Machine-learning estimates, not calculations

formula; functional; remark; W_sep [J/m²]
cubic terbium monotelluride (100) on a cubic YNiBi(100) substrate; surrogate r2SCAN+rVV10; this method failed a lab check: work of separation; 1.6
orthorhombic bismuth indate (010) on an orthorhombic lanthanum yttrium oxide (100) substrate; surrogate r2SCAN+rVV10; -; 2.3
interface between yttrium(0001) and X2 oxyorthosilicate-structured yttrium orthosilicate (001); surrogate r2SCAN+rVV10; this method failed a lab check: a work of adhesion's change between two substrates; 1.5
F-43m CuI(110) on P42/mnm MgF2(110); surrogate r2SCAN+rVV10; -; 0.2
cubic SrTl(110) on a hexagonal palladium monotelluride (10-10) substrate; surrogate r2SCAN+rVV10; -; 1.5
orthorhombic Y3TaO7(110) on a trigonal GST(0001) substrate; surrogate r2SCAN+rVV10; -; 0.4
rhombohedral PtCoO2(0001) on a rhombohedral Sb2Te2Se(0001) substrate; surrogate r2SCAN+rVV10; this method failed a lab check: work of separation; 2.6
cubic Pd3Sn(100) on a hexagonal PtSn(10-10) substrate; surrogate r2SCAN+rVV10; -; 2.6